Surrogate-model predictions

At the estimated r2SCAN+rVV10 level, cubic CdSe(100) on CsAu(100) shows a work of separation (WoS) of 1.24 J/m2.
According to estimated r2SCAN+rVV10, Ta2N(10-10) on LiPb(01-12) has a work of separation (WoS) of 2.15 J/m2.
At the estimated r2SCAN+rVV10 level, the Co(0001)–SiO2(100) (rutile type) interface (remark: this method failed a lab check: a work of adhesion's change between two substrates) shows an interfacial cleavage energy of 0.64 J/m2.
According to estimated r2SCAN+rVV10, Pbcn BiVO4(010) on Pnma NaMgF3(001) has a work of separation (WoS) of 0.74 J/m2.
According to estimated r2SCAN+rVV10, Mo3Ge(100) on SrSe(100) (remark: this method failed a lab check: work of separation) has a work of separation (WoS) of 1.11 J/m2.
At the estimated r2SCAN+rVV10 level, β-W(110) on TiW(110) [bcc (110)] shows a work of separation (WoS) of 5.5 J/m2.
At the estimated r2SCAN+rVV10 level, Cu(111) on TiC(001) (rock salt structure) (remark: this method has passed no lab check, and failed one on pairs that react) shows an interfacial cleavage energy of 2.45 J/m2.
At the estimated r2SCAN+rVV10 level, ZrW2(111) on ThTe(110) shows a work of separation (WoS) of 3.07 J/m2.
According to estimated r2SCAN+rVV10, Pt2Si3(10-10) on LiRhO2(10-14) (remark: this method failed a lab check: work of separation) has a work of separation (WoS) of 2.15 J/m2.
At the estimated r2SCAN+rVV10 level, Nb4O5(100) on RbHoS2(11-20) (remark: this method failed a lab check: work of separation) shows a work of separation (WoS) of 1.59 J/m2.
According to estimated r2SCAN+rVV10, Sn(110) on Ru(10-11) has a work of separation (WoS) of 3.24 J/m2.
At the estimated r2SCAN+rVV10 level, Li3Sb(100) on hexagonal CdS(10-10) shows a work of separation (WoS) of 0.98 J/m2.